These notes report only estimates from a machine-learned model of what the named methods would give, not calculations or measurements. Some random noise has been added.

According to surrogate hybrid DFT (HSE06), the overall cluster binding energy (all species neutral, positive when more stable than the fully separated parts) for the Sn3SiV complex in diamond-cubic Ge (Fd-3m) equals about 1.82 eV.
Entry for TaB (111) coated with RuAl (110), with sulfur at 0.19 monolayer coverage at the boundary (remark: this method has passed no lab check, and failed one on pairs that react): surrogate r2SCAN+rVV10 relaxed adhesion energy (work per area to split the interface, minimized over which surface keeps the impurity) = about 2.5 J/m^2.
The surrogate hybrid DFT (HSE06) functional places the association energy (neutral pair from neutral constituents, positive = bound) for Cd on C's site next to interstitial Co in C (Fd-3m) at 5.7 eV.
The surrogate DFT (r2SCAN) data give the work of separation after relaxation for Be (0001) on Ti-terminated TiB2 (0001) with fluorine at 14.2 atoms per nm² where the two meet (remark: not checked against measurements) as about 0.1 J/m^2.
The short answer is that the surrogate r2SCAN+rVV10 relaxed work of separation for the TiN (001)/HfSi (111) interface after the addition of chromium at 7.3 atoms per nm² (remark: this method has passed no lab check, and failed one on pairs that react) is 2.6 J/m^2.
For the relaxed work of separation (impurity left on the energetically preferred surface) of the Sr (111)/TiAl-terminated Ti3AlC (001) stack with 5.1e14 phosphorus atoms per square centimetre between the layers (remark: not checked against measurements), surrogate DFT (r2SCAN) yields 1.2 J/m^2.
The surrogate DFT (r2SCAN) number for the relaxed separation work of an overlayer of Mo (110) on La2SiO5 (-101) with 6.2 aluminum atoms per square nanometre at the buried interface (remark: not checked against measurements) is 0.89 J/m^2.
Next is substitutional tin on the Si site at the plane of contact between VN and Si (110) (remark: an idealized interface), where surrogate DFT (r2SCAN) puts the interfacial segregation energy at about -0.5 eV.
Applied to a single tin atom replacing Si at the interface that Si (110) forms with Be5Au (remark: an idealized interface), surrogate DFT (r2SCAN) gives the dopant segregation energy as -0.2 eV.
Note on a lithium–silver defect pair (Li_Si–Ag_Si) in zinc blende SiGe (F-43m, alloy in an ordered configuration): E_bind (neutral defects, positive = bound) with surrogate hybrid DFT (HSE06) is about 0.4 eV.
Our surrogate DFT (r2SCAN) estimate of the relaxed film-substrate work of separation for the Nb (110)/Ti2N (111) junction incorporating 0.75 ML of fluorine (remark: not checked against measurements) is about 0.6 J/m^2.
For the cobalt interstitial bound to a vacant site bordered by one In in substitutional positions in diamond-cubic germanium, the interstitial trapping energy (energy before capture minus energy after, neutral charge states throughout) expected from surrogate hybrid DFT (HSE06) is about 2.30 eV.
This section concerns the RuO2/SiGe (110) heterointerface hosting interstitial iron (remark: an idealized interface), whose interfacial segregation energy in surrogate DFT (r2SCAN) is -2.25 eV.
System: Hf on Si's site next to Nb on Si's site in zinc-blende SiGe (F-43m, an ordered alloy); functional: surrogate hybrid DFT (HSE06); association energy (isolated defects minus complex) for neutral pair from neutral constituents: 0.3 eV.
Surrogate hybrid DFT (HSE06) | the Pd_{Ga}-As_{O} associate in monoclinic gallium oxide | binding energy (positive if they attract) (between neutral defects) | 0.1 eV
For Te on Si's site next to interstitial Cl in diamond cubic Si (Fd-3m), the binding energy (neutral pair from neutral constituents, energy released on pairing) expected from surrogate hybrid DFT (HSE06) is 0.9 eV.
This section concerns Fe on Si's site next to interstitial Nb in HfSiO4 (I41/amd), whose association energy (neutral pair from neutral constituents, energy released on pairing) in surrogate hybrid DFT (HSE06) is 6.94 eV.
The predicted solute segregation energy (energy with the dopant at its preferred interface site less that with it in the semiconductor) for the TiSi (FeB type)/Ge (111) interface with interstitial gold (remark: an idealized interface), using surrogate DFT (r2SCAN), is -2.7 eV.
